# ML estimates (not calculations)

Within ML-r2SCAN, CoAl2Si2 [C2/m] is found to have a bulk modulus of 133 GPa. Within ML-r2SCAN with hybrid band edges, amorphous La0.8Hf0.2O1.37N0.15 on Si (remark: a learned potential made the glass; this method failed a lab check) is found to have a CBO (insulator minus the semiconductor) of 1.55 eV.